At the ML-r2SCAN+rVV10 level, a CaRu₂Sb₂(0 0 1) slab in No. 139 shows a work function Φ of 2.59 eV.
At the ML-HSE06 on a learned potential's paths level, Mg migration by the interstitial mechanism in Y6Mg6Ti3PtO23 in Fm-3m (charge: 2, path: the easiest) shows an activation energy for migration of 1.46 eV.
At the ML model of a dielectric-dependent hybrid + spin-orbit coupling level, Y0.5Bi0.5ScO3/LaScO3 on KTaO3(001) (remark: this method failed a lab check) shows an electron barrier from Y₀.₅Bi₀.₅ScO₃ into LaScO₃ of 1.08 eV.
At the ML-r²SCAN level, a (1 0 0) slab of zinc (Zn) in No. 225 shows a work function Φ of 4.20 eV.
According to ML-r2SCAN+rVV10, K₂TiSi₆O₁₅ in No. 9 (at 300 K) has a lattice thermal conductivity κ_l in the absence of isotopic disorder of 1.36 W/(m K).
According to ML-r2SCAN+rVV10, a-C₄H (2.675 g/cc) (remark: a learned potential made the glass) has a Young's modulus E of 490 GPa.
According to ML-r2SCAN+rVV10, a-Se₀.₅₅Sb₀.₃₄Hf₀.₁₁ (remark: a learned potential made the glass) has a dens. of 5.79 g cm⁻³.
At the ML-r2SCAN+rVV10 with HSE06 band edges level, a film of cubic Na(111) on orthorhombic Ba₅Sb₄(100) (remark: this method failed a lab check) shows an n-type SBH of 0.14 eV.
According to ML-r2SCAN+rVV10 with HSE06 band edges, I4/mmm Sr3Ti2O7(001) on Cmcm InVO4(011) has a hole barrier from Sr₃Ti₂O₇ into InVO₄ of 2.30 eV.
At the ML-HSE06 + spin-orbit coupling level, In₀.₁₂₅Ga₀.₈₇₅As/In₀.₃₇₅Al₀.₆₂₅As₀.₇₅Sb₀.₂₅ on In₀.₉₃₇₅Ga₀.₀₆₂₅As(001) (remark: this method failed a lab check) shows an electron barrier from In₀.₁₂₅Ga₀.₈₇₅As into In₀.₃₇₅Al₀.₆₂₅As₀.₇₅Sb₀.₂₅ of 0.68 eV.
According to ML-r2SCAN+rVV10, C₁₀H₁₇BN₄O₅ in No. 4 has a bulk modulus B_0 of 16.1 GPa.
At the ML-r²SCAN level, a neutral missing Li atom (v_Li) in LiCe₂CuO₂Te₂ in No. 115 (Li-rich) shows an E_f of 1.13 eV.
At the ML-HSE06 + spin-orbit coupling level, In0.4375Al0.5625As/InAs on Ge(110) (remark: this method failed a lab check) shows a hole barrier from In₀.₄₃₇₅Al₀.₅₆₂₅As into InAs of -0.51 eV.
At the ML-r2SCAN+U level, Mn₂Tl₉Mo₃F₂₆ in No. 143 (remark: without LO-TO splitting) shows a highest-frequency Γ mode without LO–TO splitting of 570 1/cm.
According to ML-r²SCAN, La₂MnIrN₄ in No. 15 has a plasma energy ħω_p of 1.50 eV.
According to ML-r²SCAN, a Rb₂KZrOF₅(1 0 0) slab in No. 107 (from the bulk band edges) has an ionization potential (IP) of 5.51 eV.